Neural-network predictions for materials that may not exist (not first-principles results):

1. SrAg3As3 (P21/m, #11): ML-r2SCAN meta-GGA reflectance at 633 nm 37.7 %
2. Y2Mg2RuIr4Mn3 (Pm): ML-r2SCAN meta-GGA energy by which FM order is favored over the best competing order -121 meV per magnetic atom
3. Li2CuW2O8 (P-1, #2): ML-r2SCAN meta-GGA energy by which FM order is favored over the best competing order -5 meV per magnetic atom
4. Ge4H8K2O8 (P-1, #2): ML-r2SCAN+rVV10 highest longitudinal-optic mode frequency at the Brillouin zone centre 3366 cm-1
5. BaCuZn2F8 (P-1): ML-r2SCAN meta-GGA elastic stiffness constant C11 88 GPa
6. Hf3Zr9Ag8Pt2 (P4/mmm, #123): ML-r2SCAN meta-GGA interband imaginary permittivity ε″ at 0.75 eV 50.1
7. Rb3SbS4 (Cmc21, #36): ML-r2SCAN and r2SCAN+rVV10 linear birefringence 0.023
8. B6H10Au (P212121): ML-r2SCAN+rVV10 E_coh 3.96 eV/atom
9. Ba2Mg9Cu3Au10 (Pn-3m, #224): ML-r2SCAN meta-GGA electrical resistivity times electron MFP 17.8 ×10⁻¹⁶ Ω m²
10. Pb3Mg3WO6(PO4)2 (P321): ML-r2SCAN meta-GGA energy-harvesting figure of merit FOM_max 5.44 GPa
11. MgH2 (110) [P42/mnm]/KErTe2 (0001) [R-3m] heterointerface: ML-r2SCAN+rVV10 with HSE06 band edges (remark: 4f levels left out) band offset CBM(MgH2) − CBM(KErTe2) -1.36 eV
12. LaAl3Te6 (P2, #3): ML-r2SCAN+rVV10 and r2SCAN energy-harvesting figure of merit FOM_max 0.40 GPa
13. NaSr3Ti2Ta2N8 (P4mm): ML-r2SCAN meta-GGA estimated band gap including spin-orbit coupling 0.00 eV
14. Ba3Sr3Cd2Ge10O28 (R-3m, #166): ML-r2SCAN meta-GGA cell volume per atom 13.3 Å³ per atom
15. C15H17BrB2 (P-1): ML-r2SCAN+rVV10 shifted to the HSE06 gap lowest photon energy with direct absorption coefficient α_dir ≥ 10 μm⁻¹ 4.51 eV
16. Gd3FeMnS7 (P63): ML-r2SCAN meta-GGA highest longitudinal-optic mode frequency at the Brillouin zone centre 385 cm-1